# Properties predicted by machine learning for known or invented materials

ML-r2SCAN with HSE06 band edges run on NbPt2–InAlP2(001) interface (remark: this method failed a lab check) finished: n-SBH = 1.10 eV
ML-r2SCAN meta-GGA run on Mg3PtIn2Sb2 [P2/m] finished: bulk modulus B = 56 GPa
ML-r2SCAN with HSE06 band edges run on HfAl3–c-BN(110) interface (remark: this method failed a lab check) finished: n-SBH = 2.73 eV
ML-r2SCAN meta-GGA run on Sc4RuPd2In [R-3m] finished: predicted electronic band gap = 0.00 eV
ML-HSE06 on a learned potential's paths run on orthorhombic V2CoO5 [Cmcm], cobalt vacancy diffusion, ion charge: 2, path: the easiest finished: E_mig = 0.98 eV
ML-r2SCAN meta-GGA run on monoclinic Mn4Si7 [P2_1/c] finished: isotope-pure κph at room temperature, averaged over directions (BTE, r2SCAN) = 9.9 W m⁻¹ K⁻¹
ML-r2SCAN+rVV10 run on Pd(001)/GeO2(101) (rutile type) interface (remark: this method failed a lab check) finished: interface separation energy = 1.61 J/m^2
ML-HSE06 hybrid DFT run on tetragonal TiSrN2 [P4/nmm], Lu_Sr defect (remark: further charges may be stable) finished: E(0/+1) - E_VBM = 2.02 eV